Q: What does ML-GW (G0W0@r2SCAN) give for HgAs₂ [R3m]?
A: The estimated Eg (with SOC) is 0.9 eV.

Task: estimate the ML-r2SCAN result for Ta₂₄VTc₃Sn₃ [Pm3̄m].
Answer: estimated Eg (with SOC) 0.0 eV

Q: What does ML-r2SCAN give for La₇Mg₁₄Sc₇Ge₈Pt [P3̄m1]?
A: The estimated Eg (with SOC) is 0.0 eV.

Q: What does ML-r2SCAN+rVV10 give for CsAlCr₄Te₈ [F4̄3m]?
A: The estimated Eg (with SOC) is 0.1 eV.